Within ML-r²SCAN, Ba2Sr4Fe12Sn3Ge9 (space group P-6) is found to have a longitudinal sound speed of 4.07 km/s.